tetragonal Mg5SiSb2 [No. 119]
functional: ML-r2SCAN+rVV10
κL (avg., isotopically pure, 300 K, r2SCAN-BTE): 2.66 W m-1 K-1

GaVS4 [Cmcm], at 300 K
functional: ML-r²SCAN
kL (no isotope scattering): 5.4 W m-1 K-1

PuSCl3 [C2/c], at 300 K
functional: ML-r2SCAN+U+rVV10
kL (no isotope scattering): 0.91 W m-1 K-1

tetragonal TaAcS4 [No. 141], at 300 K
functional: ML-r²SCAN
kL (no isotope scattering): 2.99 W m-1 K-1

rhombohedral InF3 [No. 167], at 300 K
functional: ML-r²SCAN
kL (no isotope scattering): 5.0 W m-1 K-1

BiFeO3 [R3c], temperature: 300
functional: ML-r²SCAN
κL (avg., isotopically pure, 300 K, r2SCAN-BTE): 3.7 W m-1 K-1

orthorhombic InYTe3 [No. 36], at 300 K
functional: ML-r2SCAN+rVV10
kL (no isotope scattering): 2.24 W m-1 K-1

tetragonal In2MgSiAs4 [No. 82], temperature: 300
functional: ML-r2SCAN+rVV10
κL (avg., isotopically pure, 300 K, r2SCAN-BTE): 12.6 W m-1 K-1